{"compound": "hexagonal MoTe2(0001)/rhombohedral AgScO2(0001) heterojunction", "method": "ML-r²SCAN+rVV10 with HSE06 band edges", "valence offset (film less substrate) [eV]": -0.27}